Output of a DFT surrogate for real and hypothetical materials (not calculations).

* film of Sn(100) [I4$_1$/amd] on Mg$_2$Ge(111) [Fm$\bar{3}$m]: ML-r2SCAN+rVV10 shortest nearest-neighbor distance across the interface 2.89 angstrom
* CaPdAu$_{11}$ (C2/m): ML-r2SCAN reflectivity at 450 nm 49.7 %
* Ag4Ge2Te5 (P-1): ML-r2SCAN+rVV10 shifted to the HSE06 gap n(589 nm) 3.87
* Mg$_6$Al$_6$Co$_{10}$Si$_{11}$ (P$\bar{1}$): ML-r2SCAN cohesive energy 4.30 eV per atom
* Sr$_8$Pd$_5$Ga (I$\bar{4}$): ML-r2SCAN product of resistivity and electron mean free path along the least favourable axis 42.4 ×10⁻¹⁶ Ω m²
* Ag$_2$Co$_3$F$_6$ (R$\bar{3}$c): ML-r2SCAN minimum plasma frequency 1.09 eV
* Mg2InNbO6 (P21/c): ML-r2SCAN polaronic electron mass 1.92 m_0
* film of GaSb(111)A [F$\bar{4}$3m] on BeS(100) [F$\bar{4}$3m]: ML-r2SCAN+rVV10 shortest nearest-neighbor distance across the interface 2.38 angstrom
* Y2Cu3Al (Cm): ML-r2SCAN Fermi-surface rms average of v$_F$ 3.73 ×10⁵ m/s
* Zn$_2$AlSbSe$_2$ (Imm2): ML-r2SCAN universal anisotropic index 0.77
* Ba$_2$Ir$_2$Au (Immm): ML-r2SCAN elastic constant C$_{33}$ 101 GPa
* Ti$_4$SnC$_2$Se (P$\bar{6}$m2): ML-r2SCAN max. plasma freq. 3.94 eV
* Au$_3$Sn$_5$P$_6$ (I$\bar{4}$3m): ML-r2SCAN max. energy harvesting FoM 0.18 GPa
* Sc$_2$Cr$_4$Ba$_3$C$_3$ (C2/c): ML-r2SCAN cohesive energy 4.38 eV per atom
* Cu$_6$Ag$_5$Rh$_{10}$ (P3m1): ML-r2SCAN real part of the dielectric constant at a wavelength of 633 nm -16.6
* SrTi$_3$Nb$_4$O$_{17}$ (Cmcm): ML-r2SCAN+SOC CB spin splitting 0.0 meV